Machine-learning estimates for materials that may not exist

At the ML-r2SCAN+U level, the (110) face of nickel(II) metavanadate (#60) shows a surface energy σ of 0.84 J/m².